Rough figures, taken from calculations and perturbed at random

baddeleyite-type HfO2, extra, interstitial F atom beside an In_Hf substitution / approximate HSE06 (remark: In_Hf–F_i(0) can rearrange into a lower defect; the host may rearrange around In_Hf–F_i(0); In_Hf–F_i can rearrange into a lower defect; the host may rearrange around F_i(0); F_i can rearrange into a lower defect) / binding energy of the neutral pair: 1.26 eV